Surrogate-model predictions

rutile tin dioxide in P42/mnm, No. 136, migration of the hydrogen interstitial, singly negative / surrogate r²SCAN / migration barrier 0.67 eV
garnet YAG in Ia-3d, No. 230, migration of the ruthenium interstitial, triply positive / surrogate r²SCAN / migration barrier 1.36 eV